| Compound | Space group | System | Theory | Remark | Result |
|---|---|---|---|---|---|
| Cl6HfTe4 | P-1 | - | ML-r2SCAN+rVV10 | - | electron effective mass 1.25 m0 |
| B3Ru | Pmm2 | - | ML-r2SCAN meta-GGA | - | ρ(300 K) 20.4 μΩ-cm |
| LaO9Ta3 | Pnma | substitutional Mg impurity at the La site, growth conditions giving the lowest defect formation energy | ML-r2SCAN with HSE06 band edges | further charges may be stable | formation energy with the Fermi level at midgap 1.54 eV |
| AgMg(110) on top of litharge-type PbO(001) | - | - | ML-r2SCAN+rVV10 with HSE06 band edges | - | Schottky barrier height for electrons 0.71 eV |
| amorphous Ta64Ni16Ti20 | - | - | ML-r2SCAN meta-GGA | a learned potential made the glass | material density 13.33 g cm⁻³ |
| amorphous Co52Zr36Ba12 oxide | - | - | ML-r2SCAN meta-GGA | a learned potential made the glass | zero-frequency dielectric constant 17.1 |
| BBaF7SSn2 | P-3m1 | - | ML-r2SCAN+rVV10 | - | heat of formation -2.78 eV atom⁻¹ |
| GaP0.9375Sb0.0625/GaAs0.125P0.875 on GaAs0.625P0.375(110) | - | - | ML-HSE06 + spin-orbit coupling | this method failed a lab check | ΔEv (first layer relative to the second layer) 0.10 eV |
| Al4CoPt4Rh | R3 | - | ML-r2SCAN meta-GGA | - | unscreened plasma frequency 3.38 eV |
| P63/mmc Hf(10-11) on Fm-3m BaF2(111), fit 2 | - | - | ML-r2SCAN+rVV10 | this method failed a lab check | interface separation energy 0.92 J m⁻² |
| a-In16B72Se12 (at.%) | - | - | ML-r2SCAN with HSE06's shift | a learned potential made the glass; this method failed a lab check | predicted Tauc-plot optical bandgap 2.11 eV |
| bcc Mo(110)/tetragonal PbTiO3(100) interface | - | - | ML-r2SCAN+rVV10 with HSE06 band edges | this method failed a lab check | Schottky barrier height for electrons 0.30 eV |
| MgP2O6 | P-1 | - | ML-r2SCAN meta-GGA | - | bulk elastic modulus 59 GPa |
| CGe8Ho4Rh7Sr | R3m | - | ML-r2SCAN meta-GGA | - | bulk elastic modulus 125 GPa |
| MgWO4 (magnesium tungstate) | C2 | (1 0 2) facet, from the bulk band edges | ML-r2SCAN meta-GGA | - | ionization potential 8.27 eV |
| BaGe2Mg3 (1 0 0) surface | Pm | - | an ML model of the study of adsorption in HSE06 (starting from r2SCAN's structures) | - | chlorine adsorption energy calculated with the HSE06 hybrid functional -2.48 eV |